These calculated values have been blurred a little, so none is exact

| compound | case | theory | complex binding energy for total charge 0 [eV] |
|---|---|---|---|
| monoclinic HfO2 | Nb on Hf's site next to Y on Hf's site | approximate HSE06 | 0.13 |